crystal; space group; system; method; remark; result
VTaTi; Fmm2; (100) slab; ML-r²SCAN+rVV10; -; work function 3.94 eV
Au5WTa2Sc4; P4/mmm; -; ML-PBEsol; -; bulk elastic modulus 145 GPa
Nb3C2P; P63/mmc; -; ML-r²SCAN, from the Fermi surface; -; average plasma frequency 4.70 eV
Mn2ZnAsO4; C2; -; ML-r²SCAN+U; without LO-TO splitting; top zone-centre optical mode 621 cm⁻¹